Machine-learning estimates, not calculations

α-Al₂O₃, Feᵢ–Na_Al pair by ML-DFT-HSE06 => binding energy (positive if they attract) (Fermi level at mid-gap) 1.4 eV